Machine-learning estimates, not calculations

| compound | symmetry | system | method | binding energy (positive if they attract) (B_C(-1) + S_C(+2) → B_C–S_C(+1)) [eV] |
|---|---|---|---|---|
| 3C-SiC | F-43m | B on C's site next to S on C's site | estimated HSE06 | 0.95 |